# Estimates from a network trained on simulations for known or invented materials (not simulated directly)

Formula & Symmetry & Case & Functional & Remark & Result \\
\hline
KTaO3/CaHf0.5Ti0.5O3 on LaGaO3(001) & - & - & an ML model of a dielectric-dependent hybrid + SOC & this method failed a lab check & CBM of CaHf0.5Ti0.5O3 relative to KTaO3 1.14 eV \\
Rb2AgI3 & Pnma & - & ML-r2SCAN+rVV10 & without LO-TO splitting & ω_max(Γ) 126 cm^-1 \\
Hf3Ru3Pt2 & P312 & (0001) surface & ML-r²SCAN & - & work function Φ 4.42 eV \\
GdYO3 & Pnma & - & ML-HSE06 & without LO-TO splitting & ω_max(Γ) 634 cm^-1 \\